Estimates for ideal, clean interfaces

crystal & method & remark & W_sep [J/m^2] \\
\hline
I-4 InPS4(100) on Cmc21 Mg2PN3(100) & surrogate r2SCAN+rVV10 & - & 0.49 \\
TiSi₂(010) [Fddd] grown on Ir(100) & surrogate r2SCAN+rVV10 & - & 5.25 \\
Ni(100) grown on K₂PtS₂(001) & surrogate r2SCAN+rVV10 & this method failed a lab check: work of separation & 0.55 \\
TiGa₃(001) grown on Li₃PO₄(101) & surrogate r2SCAN+rVV10 & this method failed a lab check: work of separation & 0.63 \\